Rough figures, taken from calculations and perturbed at random

We ran approximate r²SCAN on Co migration by the vacancy mechanism in TaN (P-6m2) (WC-type, on Ta's site, paired with a vacancy of Ta) and found that its migration barrier in the (0 0 1) plane is 2.7 eV.

We ran approximate HSE on the Sc-H pair (Sc_Hf–Hᵢ) in orthorhombic HfO₂ (Pca2₁) and found that its Eb (positive = bound) for Sc_Hf⁰ + Hᵢ⁺¹ → (Sc_Hf-Hᵢ)⁺¹ is 0.24 eV.

When the C-Cl pair (C_O–Cl_O) in monoclinic Ga₂O₃ is calculated with approximate HSE, the Eb (positive = bound) for C_O⁰ + Cl_O⁺¹ → (C_O-Cl_O)⁺¹ is 0.19 eV.

We ran approximate HSE on the Sn-Li pair (Sn_Si–Liᵢ) in quartz (SiO₂) (P3₂21) (remark: the host may rearrange around Sn_Si–Li_i(-1)) and found that its (0/-1) acceptor level below the conduction band is 2.25 eV.

When the Ga-Sr pair (Ga_Zr–Sr_Zr) in monoclinic ZrO₂ is calculated with approximate HSE (remark: the host may rearrange around Ga_Zr–Sr_Zr(0); the host may rearrange around Ga_Zr–Sr_Zr(-1)), the (0/-1) acceptor level below the conduction band is 4.22 eV.

We ran approximate r²SCAN on vacancy-assisted diffusion of substitutional Se on Si sites in 3C-SiC (q=+1, unpaired electrons: 1) and found that its 3D migration energy barrier Em is 5.48 eV.

When the N-Sr pair (N_O–Sr_Hf) in monoclinic ZrHfO₄ (Pc) (an ordered alloy) is calculated with approximate HSE (remark: the host may rearrange around N_O–Sr_Hf(+3)), the Eb (positive = bound) for N_O⁺³ + Sr_Hf⁰ → (N_O-Sr_Hf)⁺³ is 1.84 eV.

We ran approximate HSE on the Al-P pair (Al_C–P_C) in cubic C (Fd-3m) and found that its (+1/0) donor level above the valence band is 1.2 eV.

When a vacancy of Zn next to interstitial H in InGaZnO4 (P2/m) (an ordered alloy) is calculated with approximate HSE (remark: the host may rearrange around v_Zn–H_i(+1); the host may rearrange around v_Zn(0)), the Eb (positive = bound) for V_Zn⁰ + Hᵢ⁺¹ → (V_Zn-Hᵢ)⁺¹ is 1.42 eV.

When the Mg-vacancy pair (Mg_Al–V_O) in alpha-Al₂O₃ is calculated with approximate HSE (remark: at or just beyond a band edge in HSE06), the (-1/-3) transition level above the valence band is 7.87 eV.

When La on Ca's site next to interstitial F in CaF2 (Fm-3m) is calculated with approximate HSE, the Eb (positive = bound) for neutral pair from neutral constituents is 7.55 eV.

We ran approximate r²SCAN on Br hopping between interstitial positions in rocksalt MgO (q=-1) and found that its 3D migration energy barrier Em is 2.24 eV.

When the Si-Zn pair (Si_Ga–Zn_Ga) in cubic GaP is calculated with approximate HSE, the Eb (positive = bound) for Si_Ga⁺¹ + Zn_Ga⁻¹ → (Si_Ga-Zn_Ga)⁰ is 0.39 eV.

When H migration by the interstitial mechanism in HfSiO4 (I41/amd) (zircon-type, charge +1) is calculated with approximate r²SCAN, the migration energy (Em) parallel to [0 0 1] is 0.42 eV.

We ran approximate HSE on the Ge-C pair (Ge_Si–Cᵢ) in Si-I and found that its Eb (positive = bound) for Ge_Si⁰ + Cᵢ⁰ → (Ge_Si-Cᵢ)⁰ is -0.35 eV.

We ran approximate HSE on the Zn-Zr pair (Zn_Al–Zr_Al) in wurtzite AlN and found that its Eb (positive = bound) for Zn_Al⁰ + Zr_Al⁺¹ → (Zn_Al-Zr_Al)⁺¹ is 0.11 eV.